Machine-learning estimates, not calculations

rocksalt tantalum monocarbide, migration of the Cd_{Ta}–Vac_{Ta} pair / surrogate r2SCAN / migration barrier 4.56 eV
3C-silicon carbide, migration of the Ru_{Si}–Vac_{Si} pair, 2+ charge state / ML-estimated r2SCAN / migration barrier 6.04 eV
zincblende boron nitride, Au hopping between interstitial positions, 1- charge state / ML-HSE06 / migration barrier 2.16 eV
garnet Y3Al5O12, Sc hopping between interstitial positions, 1+ charge state / ML-estimated r2SCAN / migration barrier 0.86 eV